Surrogate-model predictions for known or invented materials:

formula & space group & system & method & remark & result \\
\hline
Cd$_{3}$BeY$_{6}$Te$_{13}$ & P2$_{1}$ & - & ML-r2SCAN and r2SCAN+rVV10 & - & static dielectric constant 15 \\
Bi4In9Ga3S24 & Pm & - & ML-r2SCAN+rVV10 & - & mean lattice thermal conductivity with one isotope of each element at 300 K by the Boltzmann equation in r2SCAN 0.9 W/(m K) \\
PdCdAl$_{14}$Ba$_{4}$ & Cmmm & - & ML-r²SCAN & without LO-TO splitting & highest zone-center phonon 342 cm-1 \\
Ni$_{4}$Ta$_{2}$HfSb$_{5}$ & P4/mmm & - & ML-r²SCAN & - & shear modulus 43 GPa \\
Tl$_{5}$KO$_{3}$ & P2/m & - & ML-r²SCAN & - & hole mass 0.9 m_e \\
GaP$_{0.0625}$As$_{0.9375}$/Al$_{0.1875}$In$_{0.8125}$P heterojunction, coherently strained to (001)-oriented GaAs & - & - & ML-HSE06 with spin–orbit coupling & this method failed a lab check & hole barrier from the first layer into the second 0.4 eV \\
Ca$_{2}$Li$_{2}$SbAs & Pmc2$_{1}$ & Al-for-As substitution & ML-HSE06 & further charges may be stable & transition level above valence band (+1/0) 0.1 eV \\
Ba5NbN5 & Pbcm & Ba migration by the vacancy mechanism, charge: 2, path: the easiest & ML-HSE06 on a learned potential's paths & - & migration barrier 0.8 eV \\
Ra5Sr5Bi4O4 & P-6 & (21-30) surface & ML-r²SCAN & - & surface energy 0.6 J/m2 \\
Ta2Sc3Al & P63/mmc & - & ML-r²SCAN & - & shear modulus 54 GPa \\
Bi$_{2}$Te$_{2}$S (0001)/Ni$_{3}$C (10$\bar{1}$4), lattice match 4 & - & - & ML-r2SCAN+rVV10 & this method failed a lab check & work of separation 2.0 J/m² \\
ScRh on 6H-SiC(000-1) & - & - & ML-r2SCAN with HSE06 band edges & this method failed a lab check & electron barrier 1.6 eV \\
BiSnScO$_{6}$ & P4$_{2}$nm & - & ML-HSE06 & - & electronic permittivity 4.5 \\
AgSmC$_{2}$O$_{6}$ & C2/c & - & ML-r²SCAN & - & static dielectric constant 9 \\
Sc$_{2}$GeS$_{4}$ & C222$_{1}$ & Sc on the Ge site & ML-HSE06 & further charges may be stable & transition level above valence band (+1/0) 1.6 eV \\
Na7Mg8ZnOF23 & Pm & (10-1) surface & ML-r²SCAN & - & surface energy 0.7 J/m2 \\
Be impurity in Cu at T = 850 K & - & - & ML-r²SCAN & - & free energy of segregation to grain boundaries -0.4 eV \\
Ga$_{13}$In$_{19}$Te$_{68}$ glass & - & - & ML-r²SCAN & a learned potential made the glass & static dielectric constant 23 \\
PtBaSb$_{3}$ & I4mm & - & ML-r²SCAN & without LO-TO splitting & highest zone-center phonon 170 cm-1 \\
InSnBr$_{5}$ & C2/m & - & ML-r²SCAN & - & formation energy -0.9 eV/atom \\
ZrMgS$_{3}$ & P6$_{3}$/mmc & - & ML-r2SCAN+rVV10 & - & formation energy -1.6 eV/atom \\
Y6RhS4 & Cmcm & (131) surface & ML-r²SCAN & - & surface energy 1.0 J/m2 \\
Li2LaBiSe4 & P2/m & (100) surface & ML-r2SCAN+rVV10 & - & surface energy 0.4 J/m2 \\
AlRbTe$_{2}$ & C2/c & - & ML-r2SCAN+rVV10 & - & estimated band gap 2.5 eV \\